Estimates, from a fitted model

# ML-estimated band gap [eV]; ML-estimated energy of formation [eV per atom]; ML-estimated bulk modulus B [gigapascals]
TlPO2 (space group P21/c), 3.41 -1.6 25
Cs3Bi1.89Sb0.11Cl9 (space group P321, No. 150), 3.04 -1.6 13
SmZnAsS, 1.46 -1.4 70
Y1.8Eu0.2O3 (space group Ia-3, No. 206), 4.90 -3.9 150
Cu0.5GePb1.75S3.8Sb0.2, 1.46 -0.47 40
NbBr3O (space group C2/m, No. 12), 2.29 -1.5 16
Sr2ZrS4.94Cu2Se0.06, 1.49 -1.6 61
Pr2GeBr2, 0.42 -1.7 30
NaBe2InTe2S2, 2.37 -0.78 47
SrMg0.99Cd0.01SnSe4, 2.01 -1.2 33
HgBr0.98I0.02, 2.62 -0.53 16
NaSc7Ge6Te2O27, 4.57 -2.6 120
Er0.6Sm3.4Ge3S12, 2.49 -1.5 56
N0.25C4.75H7MgO7, 3.99 -1.0 19
NaK2BiCl6, 3.21 -1.7 19
Na3GaSe2.9Te0.1, 2.64 -1.1 24
Ca2GeSe4, 2.08 -1.4 38
Ni2NBr, 1.62 -0.22 60
Ba2NaBi2SbSe7, 1.01 -1.0 35
CdBSbSe (space group R3m, No. 160), 1.43 -0.12 70
LaHoS3, 2.21 -2.4 77
TaTl3O4, 2.76 -1.7 25
LiZn0.99Cd0.01Sb, 1.00 -0.44 45
NO11Sb3Se2, 3.72 -1.2 46
Ag6PClO5, 2.19 -0.9 71
Ti3.9La0.1Bi2O11, 3.16 -2.7 120
MgYb2O4, 4.49 -3.5 140
AgLaSnS4, 1.94 -1.2 56
Na2PdS2, 1.45 -1.0 41
GdNbCu2O6, 2.29 -2.3 110
BaCu2Ge0.12Se4Sn0.88, 1.61 -0.8 44
Rb1.56Cd0.9Si7.1O16, 6.20 -2.9 80